ML estimates for possibly hypothetical materials (not calculations).

Y3TaO7 (010)/Si2N2O (110) heterostructure by ML-r2SCAN+rVV10 with HSE06 band edges -> VBO (film relative to the substrate) 0.26 eV
CdLaSnTe3 [Pnma] by ML-HSE -> predicted bandgap 0.22 eV
Si0.75Ge0.25/Si heterojunction on Ge0.9Sn0.1(001) by ML-HSE06 + SOC (remark: this method failed a lab check) -> VBO (first layer relative to the second layer) 0.10 eV
In0.875Ga0.125As/AlAs0.6875Sb0.3125 on InAs(001) by ML-HSE06 + SOC (remark: this method failed a lab check) -> VBO (first layer relative to the second layer) 0.02 eV
Fm-3m RbBr(100) on Fm-3m TaC(100) by ML-r2SCAN+rVV10 (remark: this method failed a lab check) -> separation work 0.40 J m⁻²
Sr2CaScP3 [P1], (1-11) face, from the bulk band edges by ML-r2SCAN+rVV10 -> E_vac − E_VBM 3.51 eV
amorphous Ti0.43Al0.34Hf0.23O1.83 by ML-r2SCAN+rVV10 (remark: a learned potential made the glass) -> dens. 5.21 g/cm3
Co3Hf on amorphous SiO2 by ML-r²SCAN (remark: a learned potential made the glass; this method failed a lab check) -> metal gate effective work function 3.99 eV
Al3O4(OH) [C2], (11-1) face, from the bulk band edges by ML-HSE -> E_vac − E_VBM 8.39 eV
In0.6875Ga0.3125Sb/In0.8125Ga0.1875Sb heterojunction on InP(001) by ML-HSE06 + SOC (remark: this method failed a lab check) -> CBO (second layer relative to the first layer) -0.06 eV
Na4Zn2Ge3TeSe8 [P-1] by ML-r²SCAN (remark: without LO-TO splitting) -> maximum zone-center phonon frequency (no LO-TO splitting) 300 1/cm
Ca2Ge3S8 [R-3m] by ML-r²SCAN -> κL (avg., isotopically pure, 300 K, r2SCAN-BTE) 4.0 W/(m K)
YHoSbO2 [F-43m] by ML-HSE (remark: 4f levels left out) -> predicted bandgap 0.00 eV
amorphous zirconium lanthanum oxynitride (Zr0.56La0.44O1.339N0.294) by ML-r2SCAN with HSE06's shift (remark: a learned potential made the glass; this method failed a lab check) -> predicted Eg (Tauc) 3.65 eV
YNbO4 (yttrium niobate) [C2/c] by ML-GGA-PBEsol -> modulus of elasticity in shear 65 GPa
Cd5SeS4 [P21], carriers: electrons by ML-HSE06 with spin-orbit coupling where it matters, over all directions -> effective mass of electrons 0.169 m0
Cu2HfRuS5 [R3m] by ML-r²SCAN -> intrinsic resistivity at 300 K 121 μΩ-cm
Ca2PbTiO6 [Amm2], (131) face by ML-r²SCAN -> E_surf 1.04 J m⁻²
PmAuHg [P63/mmc] by ML-r²SCAN -> bulk modulus B 81 GPa
monolayer MoSSe (S side down) contacted by Al (110) by ML-r2SCAN+rVV10 with HSE06 band edges (remark: this method failed a lab check) -> Ec − EF at the interface 0.27 eV
FrNd8Ag7Se16 [P21] by ML-r2SCANh (remark: without LO-TO splitting) -> maximum zone-center phonon frequency (no LO-TO splitting) 206 1/cm
NdScO3 (100)/Ag2MoO4 (110) heterostructure by ML-r2SCAN+rVV10 with HSE06 band edges (remark: 4f levels left out) -> VBO (film relative to the substrate) -0.48 eV
La2Pt6GaB [I4mm] by ML-r²SCAN -> plasma frequency ωp 3.31 eV
BaCaMgSbAs [Cmc21] by ML-r2SCAN and r2SCAN+rVV10 -> clamped-ion dielectric permittivity ε(∞) 8.5